Machine-learning estimates, not calculations

a film of W$_{5}$Si$_{3}$ (100) on ZrSi (001) was studied in ML-estimated r²SCAN+rVV10, where its work of separation equals 2.49 J m-2.
Within ML-estimated r²SCAN+rVV10, a film of SrAg$_{5}$ (0001) on SmRh (110) is found to have a work of separation of 2.07 J m-2.
Within ML-estimated r²SCAN+rVV10, La (001)/KCl (001) (remark: this method failed a lab check: a work of adhesion's change between two substrates) is found to have a work of separation of 0.37 J m-2.
a film of SrAg$_{5}$ (10$\bar{1}$0) on hexagonal NbN (10$\bar{1}$0) was studied in ML-estimated r²SCAN+rVV10, where its work of separation equals 1.93 J m-2.
a film of CaTi$_{2}$O$_{4}$ (001) on NiSb (10$\bar{1}$1) was studied in ML-estimated r²SCAN+rVV10, where its work of separation equals 1.82 J m-2.
a film of TiH$_{2}$ (101) on TaAs (101) was studied in ML-estimated r²SCAN+rVV10, where its work of separation equals 2.04 J m-2.
Cmcm TiSi2(021) on P6/mmm YGa2(0001) was studied in ML-estimated r²SCAN+rVV10, where its work of separation equals 2.65 J m-2.
Within ML-estimated r²SCAN+rVV10, a film of Cu$_{3}$Ge (001) on TlBiS$_{2}$ (0001) (remark: this method failed a lab check: work of separation) is found to have a work of separation of 0.56 J m-2.
Within ML-estimated r²SCAN+rVV10, a film of Ag (100) on RbAgO (110) (remark: this method failed a lab check: work of separation) is found to have a work of separation of 0.58 J m-2.
a film of NbAs$_{2}$ (10$\bar{1}$) on TaAs (001) was studied in ML-estimated r²SCAN+rVV10, where its work of separation equals 3.14 J m-2.
Within ML-estimated r²SCAN+rVV10, a film of NdCd (110) on GaAs (110) (remark: this method failed a lab check: work of separation) is found to have a work of separation of 1.89 J m-2.
Within ML-estimated r²SCAN+rVV10, a film of PaAs$_{2}$ (001) on VNi$_{3}$ (001) is found to have a work of separation of 2.96 J m-2.
a film of 1T'-MoTe$_{2}$ (001) on TaRu (110) was studied in ML-estimated r²SCAN+rVV10, where its work of separation equals 1.74 J m-2.
Within ML-estimated r²SCAN+rVV10, a film of SmRh (100) on Pt (110) is found to have a work of separation of 4.71 J m-2.
a film of NbGa$_{3}$ (101) on ε-GaSe (0001) was studied in ML-estimated r²SCAN+rVV10 (remark: this method failed a lab check: work of separation), where its work of separation equals 0.49 J m-2.
Within ML-estimated r²SCAN+rVV10, Ba(110) on BaSO4(100) (baryte structure) (remark: this method failed a lab check: a work of adhesion's change between two substrates) is found to have a work of separation of 0.9 J m-2.
Within ML-estimated r²SCAN+rVV10, CuZn (110)/Mo$_{2}$C (110) (remark: this method has passed no lab check, and failed one on pairs that react) is found to have a work of separation of 3.24 J m-2.
a film of TiTc (100) on Ti$_{3}$AlN (100) was studied in ML-estimated r²SCAN+rVV10, where its work of separation equals 4.7 J m-2.
Within ML-estimated r²SCAN+rVV10, a film of YGe$_{3}$ (010) on Mo$_{3}$Ge (100) is found to have a work of separation of 3.55 J m-2.
Within ML-estimated r²SCAN+rVV10, a film of Ir$_{3}$Si$_{4}$ (100) on SiTe$_{2}$ (01$\bar{1}$1) is found to have a work of separation of 1.64 J m-2.
Within ML-estimated r²SCAN+rVV10, a film of Cr$_{2}$AlC (0001) on ZrN (100) is found to have a work of separation of 2.85 J m-2.
a film of K (100) on Be (0001) was studied in ML-estimated r²SCAN+rVV10, where its work of separation equals 0.93 J m-2.
Pbca ZnSb(100) on R-3m NaLuS2(10-14) was studied in ML-estimated r²SCAN+rVV10, where its work of separation equals 0.34 J m-2.
Within ML-estimated r²SCAN+rVV10, Fm-3m DyH2(110) on Pm-3m HfRu(100) is found to have a work of separation of 2.94 J m-2.
a film of NdZn (111) on RuO$_{2}$ (110) was studied in ML-estimated r²SCAN+rVV10, where its work of separation equals 4.06 J m-2.
a film of Cu$_{3}$Al (100) on AgCoO$_{2}$ (0001) was studied in ML-estimated r²SCAN+rVV10 (remark: this method failed a lab check: work of separation), where its work of separation equals 2.35 J m-2.
a film of NbRh$_{3}$ (100) on PdSi (011) was studied in ML-estimated r²SCAN+rVV10, where its work of separation equals 3.96 J m-2.
Within ML-estimated r²SCAN+rVV10, Fm-3m Th(111) on P-3m1 CaCd2Sb2(01-11) (remark: this method failed a lab check: work of separation) is found to have a work of separation of 1.54 J m-2.
a film of TaNi$_{2}$ (001) on ZrS$_{3}$ (001) was studied in ML-estimated r²SCAN+rVV10 (remark: this method failed a lab check: work of separation), where its work of separation equals 2.33 J m-2.
a film of TlAgTe (001) on MgTiO$_{3}$ (0001) was studied in ML-estimated r²SCAN+rVV10, where its work of separation equals 0.62 J m-2.
a film of HfSe$_{3}$ (101) on LiBr (100) was studied in ML-estimated r²SCAN+rVV10, where its work of separation equals 0.29 J m-2.
Within ML-estimated r²SCAN+rVV10, a film of Nb$_{5}$Se$_{4}$ (110) on tetragonal HfO$_{2}$ (001) (remark: this method failed a lab check: work of separation) is found to have a work of separation of 1.13 J m-2.